ML-r2SCAN+rVV10 gives a-Ga₄₉B₄₆H₅ (ρ = 2.500 g/cm³) (remark: a learned potential made the glass) a Young's modulus of 176 GPa.
ML-r2SCAN+rVV10 gives amorphous Si86Y14 oxide (remark: a learned potential made the glass) a Young's modulus of 68 GPa.
ML-r2SCAN+rVV10 gives a-(ZrO₂)₀.₇₆₅(P₂O₅)₀.₂₃₅ (remark: a learned potential made the glass) a Young's modulus of 89 GPa.
ML-r2SCAN+rVV10 gives amorphous 75SnO2–15MgO–10WO3 (mol%) (remark: a learned potential made the glass) a Young's modulus of 118 GPa.
ML-r2SCAN+rVV10 predicts that amorphous Al68Ta17Hf15 oxide (remark: a learned potential made the glass) has a Young's modulus of 147 GPa.
ML-r2SCAN gives amorphous Co80Ta15Al5 (remark: a learned potential made the glass; the modulus is about 15% above a fully relaxed glass's) a Young's modulus of 165 GPa.
ML-r2SCAN+rVV10 predicts that amorphous Sb21Zn26Se53 (remark: a learned potential made the glass) has a Young's modulus of 28.4 GPa.
ML-r2SCAN+rVV10 gives amorphous Si93Ba7 oxynitride with 50% N (remark: a learned potential made the glass) a Young's modulus of 137 GPa.
ML-r2SCAN+rVV10 gives a-(Ta₂O₅)₀.₇₀₉(PbO)₀.₂₉₁ (remark: a learned potential made the glass) a Young's modulus of 74 GPa.
ML-r2SCAN+rVV10 predicts that a-Hf₀.₆₆Y₀.₂₇La₀.₀₇O₁.₁₁₄N₀.₄₇₇ (remark: a learned potential made the glass) has a Young's modulus of 134 GPa.
ML-r2SCAN+rVV10 gives amorphous Sb25As11Ge9Te55 (remark: a learned potential made the glass) a Young's modulus of 21.6 GPa.
ML-r2SCAN predicts that Al₆₆Ba₃₄ amorphous alloy (remark: a learned potential made the glass; the modulus is about 15% above a fully relaxed glass's) has a Young's modulus of 36.6 GPa.